Learned estimates of DFT results for known or invented materials (not calculations)

Sr20Bi6Sb4Te3S2 in I-42d, no. 122 was studied in ML-r2SCAN+rVV10 shifted to the HSE06 gap, where its static index of refraction (electronic only) equals 3.11.